Estimates, from a fitted model

Columns: ML-estimated energy gap [eV]; ML-estimated thermal conductivity κ [W m⁻¹ K⁻¹]
Sr11C2N10 | 1.8 2.13
Cs4Bi2CdCl12 (R-3m) | 3.3 0.310
RbSbS6 (P2_1/c, No. 14) | 2.2 0.92
Zn0.4Mg0.6Se | 3.5 3.78
Tl6SeBr4 | 1.9 0.318
BaSe3O | 2.1 0.83
SrFe3Sb3O13 | 2.3 4.38
GaFeTeO6 | 2.6 9.8
La2Nd0.1Mg0.9CrO6 | 1.6 2.85
Ga4Sb3 | 0.50 4.67
Ba0.03Pb0.97Se2 | 0.62 0.84
BaTm2S4 | 2.9 1.71
LiBi3(FO2)2 | 3.3 1.05
BaSrCuWO6 | 2.4 2.22
AgAl3Sb2Te2 | 1.4 2.59
Cs2Rb2I6 | 3.3 0.52
LaN5Ge3 | 3.1 7.2
Sr0.04Pb0.96Se | 0.28 1.49
La9P5O5 | 1.2 2.55
Sm12Sc3Bi5S30 | 1.3 0.68
Bi4F0.3Cl0.7I3O4 | 1.8 0.84
MnInSe2I | 2.1 1.10
Ga3SiNa3S8 | 3.5 1.28
Mn0.5Mg0.5Ga2SeS3 | 2.9 1.75